Estimates for ideal, clean interfaces

R-3m B6P(10-11) on R-3c GaF3(01-12) by ML-r²SCAN+rVV10 => work of separation 2.2 J/m²
CsCl-type LiTl(110) grown on orthorhombic PdSi(101) by ML-r²SCAN+rVV10 => work of separation 1.8 J/m²
hexagonal Ti(0001) grown on WC-type ZrTe(10-11) by ML-r²SCAN+rVV10 => work of separation 3.2 J/m²
Fm-3m TiC(100) on Fm-3m LaSe(100) by ML-r²SCAN+rVV10 => work of separation 1.5 J/m²
I-42d CuInSe2(101) on C2/c Ba2ZnO3(010) by ML-r²SCAN+rVV10 => work of separation 0.5 J/m²
Cmcm HfSi2(010) on Fm-3m K2S(111) by ML-r²SCAN+rVV10 (remark: this method failed a lab check: work of separation) => work of separation 0.3 J/m²
monoclinic TaSe3(10-2) grown on cubic YbHg(110) by ML-r²SCAN+rVV10 => work of separation 1.7 J/m²
Mo(110)/molybdenum disilicide-structured WSi2(101) interface by ML-r²SCAN+rVV10 (remark: this method has passed no lab check, and failed one on pairs that react) => work of separation 4.4 J/m²
monoclinic ZrS3(001) grown on hexagonal GaN(11-20) by ML-r²SCAN+rVV10 => work of separation 0.3 J/m²
Im-3m W(110) on R-3m RbSmS2(0001) by ML-r²SCAN+rVV10 (remark: this method failed a lab check: work of separation) => work of separation 0.3 J/m²
orthorhombic Bi2SiO5(100) grown on orthorhombic YCuS2(100) by ML-r²SCAN+rVV10 => work of separation 1.2 J/m²
Fm-3m Th(100) on Pm-3m LaMg(110) by ML-r²SCAN+rVV10 => work of separation 1.8 J/m²
tetragonal MoO2(100) grown on cubic LaRh2(110) by ML-r²SCAN+rVV10 => work of separation 2.3 J/m²
P4/mmm CuAu(101) on Pmmn Ag3Sn(021) by ML-r²SCAN+rVV10 => work of separation 2 J/m²
TiN(001)/rock salt-structured LiCl(001) interface by ML-r²SCAN+rVV10 (remark: this method failed a lab check: a work of adhesion's change between two substrates) => work of separation 0.4 J/m²
cubic NiAl(111) grown on pyrite-type PdAs2(110) by ML-r²SCAN+rVV10 => work of separation 2.5 J/m²